# Approximate values from a learned model for possibly hypothetical materials

Calculations on TaRuSi (space group Ima2) with ML-r2SCAN+rVV10 yield a bulk modulus of 268 GPa.
With ML-r2SCAN meta-GGA, we obtain for YNiSi (space group Pnma) a bulk modulus of 116 GPa.